Values estimated by a neural network for possibly hypothetical materials (not first-principles results):

La2AuRu2 (P2221) by ML-r2SCAN => ε″ (interband, 1.5 eV) 31.5